| crystal | space group | system | method | remark | result |
|---|---|---|---|---|---|
| trigonal MgCl2(0001)/orthorhombic YSi(001) junction | - | - | ML-r²SCAN+rVV10 | this method failed a lab check | interfacial work of separation 0.30 J/m2 |
| MoSi2-type TaNi2(001) deposited on trigonal BaMg2As2(0001) | - | - | ML-r²SCAN+rVV10 with HSE06 band edges | this method failed a lab check | n-SBH 0.38 eV |
| SrZr4(PO4)6 | R-3 | interstitial O, in the growth that favours it most | ML-r²SCAN with HSE06 band edges | further charges may be stable | formation energy (E_F = E_g/2) 2.49 eV |
| (130) CdSb2Sr2 surface | Cmc2_1 | - | an ML model of the study of adsorption in HSE06 (starting from r²SCAN's structures) | - | HSE06 ΔE_ads(S) -0.87 eV |
| bilayer P | - | - | ML-r²SCAN+rVV10 | this method failed a lab check | work of adhesion 0.374 J/m2 |
| BaCaGeS4 | P2_1/m | - | ML-r2SCAN meta-GGA | - | optical dielectric constant calculated with r2SCAN 4.74 |
| (102) As2BK2Rb surface | C2/c | - | ML-r²SCAN+rVV10 | - | valence band maximum below the vacuum level 3.06 eV |
| Mg3S5Sr2 | Pmn2_1 | Mg-on-Sr antisite (Mg_Sr), under the most favorable growth conditions for the defect | ML-r²SCAN with HSE06 band edges | further charges may be stable | formation energy (E_F = E_g/2) 0.43 eV |
| amorphous Ca54B46 oxynitride with 17% N | - | - | ML-r2SCAN meta-GGA | a learned potential made the glass | static relative permittivity 10.4 |
| O4Rh2Zn | Pnma | - | ML-r2SCAN meta-GGA | - | effective mass (holes) 4.7 mₑ |
| BeF13LiN3Rb | C2/c | - | ML-r2SCAN meta-GGA | without LO-TO splitting | highest Γ-point phonon frequency 1471 cm⁻¹ |
| AgBTeO5 | P-1 | (100) surface | ML-r2SCAN meta-GGA | - | valence band maximum below the vacuum level 6.13 eV |
| Be3Ru/a-HfO2, with 7 O/nm² at the interface | - | - | ML-r2SCAN meta-GGA | a learned potential made the glass; this method failed a lab check | effective workfunction Φ_eff 3.79 eV |
| (101) As2GeMg surface | P4_12_12 | from the bulk band edges | ML-HSE06 hybrid DFT | - | valence band maximum below the vacuum level 5.13 eV |
| amorphous Ge51Se43Te6 | - | - | ML-r²SCAN+rVV10 | a learned potential made the glass | formation energy per atom (E_form) -0.09 eV per atom |
| Fe3Mo/a-Al2O3 | - | - | ML-r2SCAN meta-GGA | a learned potential made the glass | work of separation with slabs frozen at the interface geometry 2.14 J/m2 |
| (411) Ca3Ge2Mn4Sn2 surface | I-43m | - | ML-DFT (PBEsol) | - | surface energy 1.17 J/m2 |
| amorphous Hf37Al35Si28 oxide | - | - | ML-r2SCAN meta-GGA | a learned potential made the glass | static relative permittivity 10.2 |
| largely disordered AlLu on amorphous Al2O3 with 7 O/nm² between them | - | - | ML-r2SCAN meta-GGA | a learned potential made the glass | work of separation with slabs frozen at the interface geometry 3.14 J/m2 |
| AlGaTe4Zn2 | I-4 | Sb at the Te position (Sb_Te), under the most favorable growth conditions for the defect | ML-r²SCAN+rVV10 with HSE06 band edges | further charges may be stable | formation energy (E_F = E_g/2) 0.39 eV |
| NiWO4 | P2/c | - | ML-r²SCAN+U | - | electron band mass 2.70 mₑ |
| Au(001) on a Si-terminated W5Si3-type Mo5Si3(110) substrate | - | - | ML-r²SCAN+rVV10 | this method failed a lab check | interfacial work of separation 2.55 J/m2 |
| TcAu/a-SiO2 | - | - | ML-r2SCAN meta-GGA | a learned potential made the glass; this method failed a lab check | effective workfunction Φ_eff 4.55 eV |
| Tl(0001) on a rhombohedral oxyfluoride-type YOF(0001) substrate | - | - | ML-r²SCAN+rVV10 with HSE06 band edges | - | n-SBH 2.44 eV |
| BiRuSc4 | P2_1/m | - | ML-r2SCAN meta-GGA | - | formation energy per atom -0.52 eV per atom |
| In0.8125Al0.1875As/In0.1875Al0.0625Ga0.75As0.75Sb0.25 on GaAs(001) | - | - | ML-HSE06+SOC | this method failed a lab check | conduction band offset (In0.1875Al0.0625Ga0.75As0.75Sb0.25 relative to In0.8125Al0.1875As) 0.28 eV |
| CoAl(110) on a zircon-type YVO4(100) substrate | - | - | ML-r²SCAN+rVV10 | this method failed a lab check | interfacial work of separation 0.92 J/m2 |
| CuPd(110) on an anti-rutile-type Ti2N(110) substrate | - | - | ML-r²SCAN+rVV10 | this method failed a lab check | interfacial work of separation 3.74 J/m2 |
| amorphous In–Si–Se (42 at.% In, 15 at.% Si and 43 at.% Se) | - | - | ML-r²SCAN+rVV10 | a learned potential made the glass | density 5.28 g/cm^3 |
| (11-20) MgO3Ti surface | R3c | from the bulk band edges | ML-HSE06 hybrid DFT | - | valence band maximum below the vacuum level 8.35 eV |
| As2BeSi | P-1 | - | ML-HSEsol | - | estimated band gap E_g 1.41 eV |
| PbSe4Sr3 | Pm-3m | - | ML-r²SCAN+rVV10 | - | formation energy per atom -1.95 eV per atom |